Machine-learning estimates, not calculations

Within surrogate r²SCAN+rVV10, the fcc Cu(100)/cubic Ca<sub>3</sub>SnO(110) interface (remark: this method failed a lab check: work of separation) is found to have an ideal work of separation of 1.4 J m-2.